ML-r2SCAN+rVV10 gives WB₂(101̄2) on a TiO₂(110) [P4₂/mnm] substrate (remark: this method failed a lab check) a work of separation per unit area of 1.40 J m⁻². ML-r2SCAN+rVV10 predicts that Rb₂PbCl₆(111) on a SrS₂(100) substrate (remark: this method failed a lab check) has a work of separation per unit area of 0.74 J m⁻². ML-r2SCAN+rVV10 predicts that WS₂(0001) on a Si₂N₂O(100) substrate (remark: this method failed a lab check) has a work of separation per unit area of 0.24 J m⁻². ML-r2SCAN+rVV10 predicts that Ni₃Se₂(011̄2) on a SiO₂(100) [I4̄2d] substrate (remark: this method failed a lab check) has a work of separation per unit area of 1.32 J m⁻². ML-r2SCAN+rVV10 gives TaGe₂(101̄0) on a Cu(100) substrate (remark: this method failed a lab check) a work of separation per unit area of 3.01 J m⁻². ML-r2SCAN+rVV10 gives ZrH₂(112) on a LaP(100) substrate (remark: this method failed a lab check) a work of separation per unit area of 1.49 J m⁻². ML-r2SCAN+rVV10 predicts that Nb₃Se₄(101̄0) on a CdSnP₂(100) substrate (remark: this method failed a lab check) has a work of separation per unit area of 1.03 J m⁻². ML-r2SCAN+rVV10 predicts that Tb₂O₂Te(101) on a CoAl(110) substrate (remark: this method failed a lab check) has a work of separation per unit area of 1.08 J m⁻². ML-r2SCAN+rVV10 predicts that SiC(110) [F4̄3m] on a GaP(110) substrate, fit 2 (remark: this method failed a lab check) has a work of separation per unit area of 2.20 J m⁻². ML-r2SCAN+rVV10 predicts that B₁₃C₂(011̄2) on a RbLaO₂(101̄4) substrate (remark: this method failed a lab check) has a work of separation per unit area of 1.95 J m⁻². ML-r2SCAN+rVV10 predicts that Mo₂N(101) on a La₂Hf₂O₇(110) substrate (remark: this method failed a lab check) has a work of separation per unit area of 1.55 J m⁻². ML-r2SCAN+rVV10 predicts that P6/mmm LaZn5(0001) on Fm-3m TiN(100) (remark: this method failed a lab check) has a work of separation per unit area of 1.58 J m⁻².